Estimated by a model fitted to DFT

- cubic diamond (C), complex of substitutional lithium and substitutional sulfur: ML-estimated HSE06 (remark: shallow levels aren't counted) transition level above valence band (-1/-2) 4.8 eV
- monoclinic O2Zr (space group P2_1/c), complex of a titanium atom occupying a zirconium lattice site and a titanium atom occupying a zirconium lattice site: ML-predicted HSE06 (remark: shallow levels aren't counted) transition level above valence band (+2/+1) 0.25 eV
- beta-Ga2O3 (space group C2/m), interstitial Ni next to interstitial vanadium (V, which isn't a vacancy): ML-predicted HSE06 binding energy (positive if they attract) (between neutral defects) 0.51 eV
- zinc-blende SZn (space group F-43m), diffusion of zinc-site tantalum via zinc vacancies, +1 charge state: ML-HSE06 migration barrier 1.81 eV
- anatase TiO2 (space group I41/amd), Si on O's site next to interstitial Cr: ML-estimated HSE06 (remark: shallow levels aren't counted) transition level above valence band (0/-1) 3.34 eV
- zinc-blende Si0.5Ge0.5, complex of a gallium atom occupying a silicon lattice site and a sodium interstitial defect, atomically ordered alloy: ML-HSE06 binding energy (positive if they attract) (between neutral defects) 1.54 eV
- AlN, complex of an yttrium atom occupying an aluminum lattice site and an iron interstitial defect: estimated HSE06 binding energy (positive if they attract) (Y_Al(0) + Fe_i(+2) → Y_Al–Fe_i(+2)) 0.37 eV
- garnet Al5O12Y3 (space group Ia-3d), Ta_i diffusion, +2 charge state: estimated HSE06 migration barrier 1.44 eV
- bixbyite In2O3, complex of a calcium atom occupying an indium lattice site and an oxygen antisite on the indium site: estimated HSE06 (remark: shallow levels aren't counted) transition level below conduction band (0/-1) 0.16 eV
- wurtzite ZnO (space group P63mc), C on Zn's site next to interstitial K: ML-HSE06 (remark: shallow levels aren't counted) transition level below conduction band (+3/+1) 0.82 eV
- GaInO4Zn (space group P2/m), complex of a lanthanum atom occupying an indium lattice site and a sulfur atom occupying an oxygen lattice site, atomically ordered alloy: ML-predicted HSE06 binding energy (positive if they attract) (La_In(+1) + S_O(+4) → La_In–S_O(+5)) 0.18 eV
- bulk 2H-Se2W (space group P6_3/mmc), Ti_i diffusion, +1 charge state: surrogate r2SCAN migration barrier 1.63 eV
- α-OSn, complex of a silicon atom occupying an oxygen lattice site and a hydrogen interstitial defect: ML-HSE06 (remark: shallow levels aren't counted) transition level above valence band (+5/+1) 0.03 eV
- Y2O3 (space group Ia-3), Si migration by the interstitial mechanism, bixbyite, charge +2: ML-estimated r2SCAN migration barrier 1.72 eV
- θ-Al2O3 (space group C2/m), diffusion of aluminum-site niobium via aluminum vacancies, -1 charge state: surrogate r2SCAN migration barrier 2.83 eV
- BN (space group F-43m), complex of a carbon atom occupying a nitrogen lattice site and a fluorine interstitial defect: ML-estimated HSE06 binding energy (positive if they attract) (C_N(-1) + F_i(+1) → C_N–F_i(0)) 2.79 eV
- wurtzite GaN (space group P63mc), C on N's site next to interstitial Ni: ML-estimated HSE06 binding energy (positive if they attract) (C_N(-1) + Ni_i(0) → C_N–Ni_i(-1)) 0.38 eV
- Ge, diffusion of germanium-site hafnium via germanium vacancies, +1 charge state: estimated HSE06 migration barrier 1.76 eV
- diamond cubic Si (space group Fd-3m), Se on Si's site next to interstitial Co: ML-HSE06 (remark: shallow levels aren't counted) transition level below conduction band (+1/0) 0.12 eV
- 4H-CSi, complex of an arsenic atom occupying a silicon lattice site and a tin atom occupying a carbon lattice site: ML-estimated HSE06 binding energy (positive if they attract) (Fermi level at the conduction band's bottom) 0.19 eV
- CdTe (space group F-43m), Ba migration by the interstitial mechanism, zinc-blende, charge +2: estimated r2SCAN migration barrier 1.15 eV
- ordered Hf0.5Zr0.5O2 (space group Pc), complex of a tantalum atom occupying a hafnium lattice site and a tellurium atom occupying an oxygen lattice site, atomically ordered alloy: ML-estimated HSE06 binding energy (positive if they attract) (Ta_Hf(+1) + Te_O(0) → Ta_Hf–Te_O(+1)) 0.5 eV
- W (space group Im-3m), Ge migration by the vacancy mechanism, bcc, on W's site, paired with a vacancy of W: ML-predicted r2SCAN migration barrier 2.19 eV
- AsGa, complex of a fluorine atom occupying an arsenic lattice site and a lithium atom occupying a gallium lattice site: ML-estimated HSE06 (remark: shallow levels aren't counted) transition level above valence band (0/-2) 1.25 eV
- α-quartz O2Si, complex of a copper atom occupying a silicon lattice site and a hafnium atom occupying a silicon lattice site: estimated HSE06 (remark: shallow levels aren't counted) transition level above valence band (0/-1) 1.59 eV
- baddeleyite-type HfO2, complex of a scandium atom occupying a hafnium lattice site and a potassium interstitial defect: surrogate HSE06 binding energy (positive if they attract) (Sc_Hf(0) + K_i(+1) → Sc_Hf–K_i(+1)) 0.36 eV
- A-La2O3, complex of a fluorine atom occupying an oxygen lattice site and an iodine atom occupying an oxygen lattice site: surrogate HSE06 binding energy (positive if they attract) (F_O(+1) + I_O(+5) → F_O–I_O(+6)) -0.35 eV
- CuAu-type In0.5Ga0.5As, complex of a chlorine atom occupying an arsenic lattice site and a phosphorus atom occupying an indium lattice site, atomically ordered alloy: ML-predicted HSE06 binding energy (positive if they attract) (between neutral defects) 1.2 eV
- 2H-S2W, complex of a carbon atom occupying a tungsten lattice site and a vanadium interstitial defect: ML-predicted HSE06 binding energy (positive if they attract) (C_W(-2) + vanadium_i(+1) → C_W–vanadium_i(-1)) 2.3 eV
- GaP, complex of a potassium atom occupying a gallium lattice site and a phosphorus vacancy defect: ML-predicted HSE06 binding energy (positive if they attract) (Fermi level at the conduction band's bottom) 0.58 eV
- rock-salt CTi (space group Fm-3m), diffusion of carbon-site magnesium via carbon vacancies: ML-predicted r2SCAN migration barrier 4.74 eV
- rhombohedral LiO3Ta (space group R3c), Te_i diffusion, +2 charge state: ML-r2SCAN migration barrier 1.53 eV